Read every value below as a machine-learned estimate of what the stated method would give, not as a calculation or measurement. Some random noise has been added.

The ML-predicted DFT-HSE06 E_bind (neutral pair from neutral constituents, isolated defects minus complex) for a nearest-neighbor Pt_{Ga}–Zr_{i} pair in monoclinic Ga2O3 is 1.8 eV.
Here the association energy (neutral defects, positive = bound) for the (Pd_Sc + As_Sc) complex in cubic Sc₂O₃ is given by ML-predicted DFT-HSE06 as about 1.0 eV.
[ML-predicted DFT-HSE06] The binding energy Eb for neutral pair from neutral constituents (isolated defects minus complex) for interstitial gold complexed with interstitial oxygen in calcium fluoride (Fm-3m, #225) is 2.5 eV.
The binding energy (positive if they attract) (between neutral defects) that ML-predicted DFT-HSE06 assigns to a defect pair of a missing N atom and Co replacing B (v_{N}–Co_{B}) in c-BN is 4.43 eV.
Question: For Y incorporated on the Be sublattice neighboring an Ag interstitial (Y_Be–Ag_i) in wurtzite BeO, what is the pairing energy (neutral defects, energy cost of separating the pair) in ML-predicted DFT-HSE06? Answer: 0.4 eV.
The binding energy (positive if they attract) (between neutral defects) that ML-predicted DFT-HSE06 assigns to Sr on W's site next to interstitial Zn in 2H-WS2 (P63/mmc) is about 2.2 eV.
According to ML-predicted DFT-HSE06, the binding energy of the complex for neutral pair from neutral constituents (positive if bound) for Ti on Ge's site next to interstitial Mn in rutile GeO2 (P42/mnm) equals about 1.4 eV.
